amorphous In₀.₇Hf₀.₃O₁.₆₅ on a SiGe₃ substrate / ML-r²SCAN with hybrid band edges (remark: a learned potential made the glass; this method failed a lab check) / band offset CBM(In₀.₇Hf₀.₃O₁.₆₅) − CBM(SiGe₃): -0.21 eV
Ti₃Co₃Si₈Ge₃Rh₇Au₂(011̄2) surface [R3̄m, #166] / ML-r2SCAN / work function φ: 4.65 eV
CdInAsS [R3m, #160], arsenic monovacancy / ML-DD-RSH-CAM (remark: further charges may be stable) / (0/-1) acceptor level above the valence band: 1.05 eV
amorphous arsenic-tellurium-selenium (12 at.% As, 68 at.% Te and 20 at.% Se) / ML-r²SCAN+rVV10 (remark: a learned potential made the glass) / mass density: 5.41 g/cm3
amorphous zinc-antimony-selenium-sulfur (63 at.% Zn, 15 at.% Sb, 12 at.% Se and 10 at.% S) / ML-r²SCAN+rVV10 (remark: a learned potential made the glass) / ΔE_form: -0.23 eV/atom
AgBa₄Ga₂Fe₈O₁₈Br₃ [P4₂nm, #102] / ML-r2SCAN / hole effective mass: 2.24 mₑ
Re₃Ni(101̄0) surface [P6₃/mmc, #194] / ML-RPBE / ΔE_H (RPBE): -0.56 eV
Ni₃Ge on top of BeTe(001) / ML-r2SCAN / interfacial energy γ: 1.33 J/m²
amorphous Bi₂₀.₂Si₁₆.₅O₆₃.₃ / ML-r²SCAN+rVV10 (remark: a learned potential made the glass) / ΔE_form: -2.14 eV/atom
KPb₂F₅ [I4/mmm, #139] / ML-r²SCAN+rVV10 / me*: 0.65 mₑ
Ga₃S₄ [Imm2, #44] / ML-r²SCAN+rVV10 / formation enthalpy: -0.77 eV/atom
NbO on top of AlGaSb₂(110) / ML-r²SCAN with HSE06 band edges (remark: this method failed a lab check) / electron Schottky barrier: 0.63 eV
AgNb₀.₂₅Ta₀.₇₅O₃/AgTaO₃ heterojunction grown on Sr₀.₅Ca₀.₅TiO₃(001) / an ML model of a dielectric-dependent hybrid + spin-orbit coupling (remark: this method failed a lab check) / band offset CBM(AgTaO₃) − CBM(AgTa₀.₇₅Nb₀.₂₅O₃): 0.32 eV
ScGaO₃ [Cc, #9] / ML-r2SCAN / B0: 118 GPa
S in Al at 400 K / ML-r2SCAN / Gibbs energy of GB segregation: -1.10 eV
amorphous In₀.₈Ba₀.₂O₁.₄ on a Si substrate / ML-r²SCAN with hybrid band edges (remark: a learned potential made the glass; this method failed a lab check) / band offset CBM(In₀.₈Ba₀.₂O₁.₄) − CBM(Si): -1.08 eV